According to ML-r²SCAN+rVV10, Pnma CaSnO3(001) on C2/m Sb2AsS2(20-1) has a closest atomic contact across the interface of 2.23 Å. According to ML-r²SCAN+rVV10, orthorhombic CaAuBi₃ (Pmn2₁, orthorhombic) has a ratio of absorption cross-section to particle volume for a small sphere suspended in water at wavelengths of 700 to 1350 nm of 4.40 μm²/μm³. According to ML-r2SCAN meta-GGA, orthorhombic Ta₂FePt (Cmcm, orthorhombic) has an E_coh per atom of 6.93 eV atom⁻¹. According to ML-r2SCAN meta-GGA, orthorhombic CoMoB₂ (Amm2, orthorhombic) has an isochoric specific heat capacity (298 K) of 0.406 kJ/(kg K). According to ML-r2SCAN meta-GGA, orthorhombic CaLa₂Rh (Fmm2, orthorhombic) (remark: probably metallic, and in good metals electrons carry most of the heat) has a theoretical minimum κL of 0.313 W/(m K). According to ML-r2SCAN meta-GGA, orthorhombic Sr₁₂CaZn₁₂Pt₆Rh₂ (Cmcm, orthorhombic) has an unscreened plasma energy (minimum over polarisation directions) of 1.97 eV. At the ML-r2SCAN meta-GGA level, tetragonal ScPd (P4/mmm, tetragonal) shows an interband contribution to ε2 at 5 eV of 14.5. At the ML-r2SCAN meta-GGA level, monoclinic ZrTi₂Cr₆Ge₁₈Mo₁₂ (C2/m, monoclinic) shows a reflectance at 450 nm of 50.2 %. At the ML-r2SCAN meta-GGA level, cubic Pd₂TiTl (Fm3̄m, cubic) shows a density of states at the Fermi level with spin-orbit coupling of 0.78 per eV per atom. At the ML-r²SCAN+U level, monoclinic CuPdIrF₆ (C2/c, monoclinic) (at 300 K) shows a lattice contribution to the thermal conductivity of 1.96 W/(m K). According to ML-r2SCAN meta-GGA, Zr8Zn4CN3 (P-3m1) has an interband contribution to ε2 at 1.5 eV of 22.2. At the ML-r2SCAN meta-GGA level, tetragonal Ti₂AuC (P4/nmm, tetragonal) shows a total density of states (TDOS) at EF of 0.62 per eV per atom. At the ML-r2SCAN meta-GGA level, tetragonal Ca₂Au₄Al₃As (P4̄m2, tetragonal) shows a spectral width of the hyperbolic regime of 0.000 eV. At the ML-r2SCAN meta-GGA level, orthorhombic Y₆Mo₅Ag (Immm, orthorhombic) shows a reflectance at 450 nm of 50.0 %. At the ML-HSE06 with spin–orbit coupling level, Zn0.25Cd0.5625Mg0.1875Se/In0.5Al0.5As0.6875P0.3125 on InP(001) shows a predicted bandgap of In₀.₅Al₀.₅As₀.₆₈₇₅P₀.₃₁₂₅ of 1.68 eV. According to ML-r2SCAN meta-GGA, monoclinic LaSiSnBiO₇ (C2/m, monoclinic) has an E-modulus of 147 GPa.